compound  functional  remark  modulus of elasticity [GPa]
amorphous In2O3–Al2O3–SnO2–Ga2O3 (31.4 mol% In2O3, 18.2 mol% Al2O3, 34.7 mol% SnO2, 15.7 mol% Ga2O3)  ML-r2SCAN+rVV10  a learned potential made the glass  121
amorphous Ge16Sb44Se40 (at.%)  ML-r2SCAN+rVV10  a learned potential made the glass  25.3
amorphous Ta68As32 (at.%)  ML-r2SCAN+rVV10  a learned potential made the glass  150
amorphous Y50Zr19Al13B18 (at.%)  ML-r2SCAN  a learned potential made the glass; the modulus is about 15% above a fully relaxed glass's  58
amorphous La55P45 oxide  ML-r2SCAN+rVV10  a learned potential made the glass  65
amorphous N57Si33Ta10  ML-r2SCAN  a learned potential made the glass; the modulus is about 15% above a fully relaxed glass's  210
amorphous La40Zr31Hf29 oxide  ML-r2SCAN+rVV10  a learned potential made the glass  110
amorphous Zr69Hf31 oxynitride with 41% N  ML-r2SCAN+rVV10  a learned potential made the glass  154
amorphous Sr0.46Al0.36Y0.18O0.51N0.51  ML-r2SCAN+rVV10  a learned potential made the glass  83
amorphous Ge32Sb25Te43 (at.%)  ML-r2SCAN+rVV10  a learned potential made the glass  28.5
amorphous Ni83W10B7 (at.%)  ML-r2SCAN  a learned potential made the glass; the modulus is about 15% above a fully relaxed glass's  137
amorphous La50Hf33Al17 oxide  ML-r2SCAN+rVV10  a learned potential made the glass  101
amorphous MgO–Al2O3 (78 mol% MgO, 22 mol% Al2O3)  ML-r2SCAN+rVV10  a learned potential made the glass  129
amorphous HfO2–ZnO–Bi2O3 (66.3 mol% HfO2, 23.2 mol% ZnO, 10.5 mol% Bi2O3)  ML-r2SCAN+rVV10  a learned potential made the glass  109
amorphous HfO2–ZnO–GeO2 (53 mol% HfO2, 32 mol% ZnO, 15 mol% GeO2)  ML-r2SCAN+rVV10  a learned potential made the glass  120
amorphous Hf22Sb17Te61 (at.%)  ML-r2SCAN+rVV10  a learned potential made the glass  28.3